ML-r²SCAN with HSE06 band edges predicts that a vacancy on the Si sublattice (VSi) in MgAg2SiSe2S2 [C2] (in the growth that favours it most) (remark: further charges may be stable) has a formation energy with Fermi level at valence band top (charge +1) of 2.1 eV.
ML-r²SCAN with HSE06 band edges predicts that interstitial H (H_i) in K2UO9Ta2 [Pmm2] (in the growth that favours it most) (remark: further charges may be stable) has a formation energy with Fermi level at valence band top (charge +1) of -2.2 eV.
ML-r²SCAN with HSE06 band edges predicts that a Zr atom occupying a La lattice site (ZrLa) in AlScLa2O6 [P2_1/c] (in the growth that favours it most) (remark: further charges may be stable) has a formation energy with Fermi level at valence band top (charge +1) of -2.5 eV.
ML-r²SCAN with HSE06 band edges gives a Mg-on-Ca antisite defect (MgCa) in ZnMg7Ca21O29 [R-3] (in the growth that favours it most) (remark: further charges may be stable) a formation energy with Fermi level at valence band top (charge +1) of -0.6 eV.
ML-r²SCAN+rVV10 with HSE06 band edges predicts that a N atom occupying a Se lattice site (NSe) in AgYSrSe3 [Cmcm] (in the growth that favours it most) (remark: further charges may be stable) has a formation energy with Fermi level at valence band top (charge +1) of 3.9 eV.
ML-r²SCAN+rVV10 with HSE06 band edges predicts that a native Li interstitial (Li_i) in MoLi2Se8S5 [Cc] (in the growth that favours it most) (remark: further charges may be stable) has a formation energy with Fermi level at valence band top (charge +1) of -0.1 eV.
ML-r²SCAN with HSE06 band edges gives a Mg atom occupying a Cu lattice site (MgCu) in CuLiCO3 [P2_1/c] (in the growth that favours it most) (remark: further charges may be stable) a formation energy with Fermi level at valence band top (charge +1) of 1.1 eV.
ML-r²SCAN with HSE06 band edges predicts that a native As interstitial (As_i) in ordered In0.125Ga0.875As [F-43m] (in the growth that favours it most) (remark: further charges may be stable) has a formation energy with Fermi level at valence band top (charge +1) of 2.7 eV.